Estimated by a model fitted to DFT

* InGaZnO4 (P2/m), Re_Ga-H_i pair, an ordered alloy: ML-hybrid DFT (HSE06) complex binding energy (isolated defects minus complex) for Re_Ga^••• + H_i^• → (Re_Ga–H_i)^•••• -0.87 eV
* α-Al2O3, Fe_Al-Fe_Al pair: surrogate hybrid DFT (HSE06) complex binding energy (isolated defects minus complex) for n-type limit, E_F = E_c -0.81 eV
* diamond cubic Si (Fd-3m), interstitial K next to interstitial Mn: ML-hybrid DFT (HSE06) complex binding energy (isolated defects minus complex) for p-type limit, E_F = E_v -0.4 eV
* bixbyite In2O3 (Ia-3), Be on In's site next to Cl on O's site: ML-predicted hybrid DFT (HSE06) complex binding energy (isolated defects minus complex) for neutral defects 2.83 eV